Estimates for ideal, clean interfaces

Fd-3m NdMg2(111) on an I4/mcm Zr2Ni(110) substrate / surrogate r²SCAN+rVV10 / work of separation (WoS): 2.65 J/m2
CuZn(110) on a rock salt-type ZrC(001) substrate / surrogate r²SCAN+rVV10 (remark: this method has passed no lab check, and failed one on pairs that react) / interfacial cleavage energy: 2.25 J/m2
Pd(111) on HfC(110) (rock salt structure) / surrogate r²SCAN+rVV10 (remark: this method has passed no lab check, and failed one on pairs that react) / interfacial cleavage energy: 4.65 J/m2
Fm-3m Pd(111) on Pnma Sb2Se3(100) / surrogate r²SCAN+rVV10 (remark: this method failed a lab check: work of separation) / work of separation (WoS): 1.87 J/m2